Estimates for ideal, clean interfaces

| compound | functional | remark | work of separation (WoS) [J/m2] |
|---|---|---|---|
| C2/m CoGe(001) on Pm-3m Cu3Au(100) | ML-r2SCAN+rVV10 | - | 3.47 |
| orthorhombic HfSi(210) grown on cubic ZrN(100) | ML-r2SCAN+rVV10 | - | 1.73 |
| rhombohedral RbLaS2(10-14) grown on rhombohedral NiBr2(0001) | ML-r2SCAN+rVV10 | - | 0.32 |
| cubic MgAg(110) grown on cubic NbO(110) | ML-r2SCAN+rVV10 | - | 1.61 |
| rutile-type RuO2(100) grown on hexagonal WB2(0001) | ML-r2SCAN+rVV10 | - | 4.78 |
| 413 MAX phase AlTi4N3(0001) grown on tetragonal InPS4(100) | ML-r2SCAN+rVV10 | this method failed a lab check: work of separation | 3.29 |
| rhombohedral NaTlO2(10-14) grown on tetragonal BaTe2(112) | ML-r2SCAN+rVV10 | - | 0.69 |
| Cu3Au-type NbIr3(100) grown on hexagonal Mg(10-11) | ML-r2SCAN+rVV10 | - | 3.8 |
| Immm V3B4(112) on I-4 BPO4(100) | ML-r2SCAN+rVV10 | this method failed a lab check: work of separation | 0.79 |
| CrB-type TaB(010) grown on hexagonal C(0001) | ML-r2SCAN+rVV10 | - | 1.72 |
| trigonal Ag2F(10-10) grown on tetragonal TaO2(100) | ML-r2SCAN+rVV10 | - | 1.41 |
| tetragonal AgAlS2(101) grown on rhombohedral SrCN2(01-12) | ML-r2SCAN+rVV10 | - | 0.8 |
| tetragonal CoPt(001) grown on kesterite-type Cu2ZnGeTe4(001) | ML-r2SCAN+rVV10 | this method failed a lab check: work of separation | 2.91 |
| trigonal MgBe2N2(0001) grown on NaCl-type TbN(100) | ML-r2SCAN+rVV10 | - | 1.09 |
| chalcopyrite AgInTe2(110) grown on cubic Mg2Si(110) | ML-r2SCAN+rVV10 | - | 1.36 |
| P-3m1 Ag2F(10-10) on Pm-3n V3Ge(100) | ML-r2SCAN+rVV10 | - | 2.86 |
| orthorhombic BaBr2(001) grown on orthorhombic RuGa2(001) | ML-r2SCAN+rVV10 | - | 0.79 |
| tetragonal BaTe3(100) grown on rhombohedral Sr2NBr(0001) | ML-r2SCAN+rVV10 | - | 0.34 |
| hexagonal TaSi2(0001) grown on orthorhombic RbO(001) | ML-r2SCAN+rVV10 | this method failed a lab check: work of separation | 0.41 |
| tetragonal Pd4Se(100) grown on cubic LaPb3(100) | ML-r2SCAN+rVV10 | - | 2.94 |
| face-centered cubic Al(100) grown on tetragonal Sr4As2O(101) | ML-r2SCAN+rVV10 | this method failed a lab check: work of separation | 0.96 |
| monoclinic Nb2Se(100) grown on tetragonal InGaP2(100) [zincblende (110)] | ML-r2SCAN+rVV10 | this method failed a lab check: work of separation | 1.26 |
| CsCl-type TiRe(111) grown on cubic SrTiO3(110) | ML-r2SCAN+rVV10 | this method failed a lab check: work of separation | 2.15 |
| orthorhombic PtGe(001) grown on tetragonal Zr5Te4(110) | ML-r2SCAN+rVV10 | - | 1.31 |